Estimates, from a fitted model

# ML-estimated characteristic Debye temperature [kelvins]; ML-estimated formation enthalpy [eV/atom]
La₂Zr₀.₄Ti₁.₆O₇, 475 -3.66
La₂Ni₂Ge, 221 -0.58
Na₃Ca₃Al₂Ga₂Sb₇, 224 -0.64
Ge₅Pr₂Re₃ (P4/mnc, No. 128), 297 -0.49
ZnIn3Ni3, 298 -0.24
SrMgGa, 256 -0.33
Zn₅Co₂ (P6₃/mmc, No. 194), 362 -0.13
HfAsIr, 282 -1.02
Rb₂CuBr₄H₄O₂ (P4₂/mnm, No. 136), 167 -1.20
AuRhOSb, 206 -0.59
Ba0.3Sn0.4Te0.7Se0.6, 159 -0.87
Sm₄Ge₃Se₁₂, 222 -1.29
Sr₀.₈Ca₀.₂MgV₂O₇, 436 -2.81
P63/mmc Ho11.1RuAl1.9, 202 -0.27
EuAg₂GeO₂Se₂, 198 -1.31
Nb₂GaNi, 350 -0.35
Si₂Bi, 247 0.09
NbNi₂, 402 -0.23
Be₂.₉₄Zn₀.₀₆N₂ (Ia3̄, No. 206), 1234 -1.22
Tl4Cu6Ag2Ru8O27, 392 -0.98
Cr₀.₀₇₈₄Ni₀.₄₄As₀.₅₈Pt₀.₉₀₁₆, 230 -0.31
Au0.37Pt0.63Te2, 189 -0.21
YAsRh, 286 -1.20
Mn3PtSi, 378 -0.40